Approximate values from a learned model for real and hypothetical materials (not simulated directly):

trigonal Sr₂O₂H₂ICl in P3m1, #156 was studied in ML-hybrid DFT (HSE06), where its electronic permittivity equals 2.9.
Within ML-r2SCAN+rVV10, amorphous Si66B24P6Ca4 oxide (remark: a learned potential made the glass) is found to have a Young's modulus of 52 GPa.
Within ML-DFT (r2SCAN), monoclinic Al₂TaBa₈SbO₁₆ in P2₁/c, #14 is found to have an electron effective mass of 0.9 electron masses.
Within ML-r2SCAN+rVV10, Rb3P7 in P41 is found to have a bulk modulus of 15 GPa.
Within ML-DFT (r2SCAN), a neutral N vacancy (V_N) in orthorhombic AlLa₄N₅ in Cmc2₁, #36 (N-rich) is found to have a formation energy of 2.4 eV.
Within ML-RPBE, a (110) slab of tetragonal Ga₅AgTi₄ in P4/mmm, #123 is found to have an adsorption energy of OH by RPBE of -1.2 eV.
NaNbO₃/BaₓCa₁₋ₓHfO₃ (x = 0.5), (001) orientation, at the in-plane lattice constant of LaAl₀.₇₅Ga₀.₂₅O₃ was studied in an ML model of a dielectric-dependent hybrid + SOC (remark: this method failed a lab check), where its electron barrier from the first layer into the second equals 2.3 eV.
A (111) slab of orthorhombic La₃NO₃ in Pnma, #62 was studied in ML-DFT (r2SCAN), where its ionization energy equals 3.2 eV.